Properties predicted by machine learning for materials that may not exist.

With ML-hybrid DFT (HSE06), we obtain for an oxygen-on-fluorine substitution (O_F) in Na3AlF6 (Pna21) (remark: further charges may be stable) a (0/-) level relative to the valence band maximum of 4.35 eV. With ML-r2SCAN+U+rVV10 and HSE06, we obtain for Rb2WCl6 (Fm-3m) an ε∞ of 3.07. With an ML model of a dielectric-dependent hybrid + spin-orbit coupling, we obtain for Ba0.5Ca0.5ZrO3/LaScO3 on KTaO3(001) (remark: this method failed a lab check) a valence band lineup (first layer measured from the second layer) of -0.56 eV. With ML-DFT (r2SCAN), we obtain for ScZr6Ti2 (C2/c) a plasma energy of 2.35 eV. With ML-r2SCAN+rVV10, we obtain for TiTe2 (P-3m1) an αV/3 at 300 K of 16.9 ppm/K. Calculations on Ca2NdYSc4O11 (R32) (evaluated at temperature T = 300 K) with ML-DFT (r2SCAN) yield an isotopically pure κph of 2.72 W/mK. Calculations on Ni7Hf4Pb(001) (P4/nmm) with ML-DFT (r2SCAN) yield an E_ads of HCOO (r2SCAN) of -0.61 eV. With ML-DFT (r2SCAN), we obtain for YbIrSn (P-62m) a plasma energy of 2.53 eV.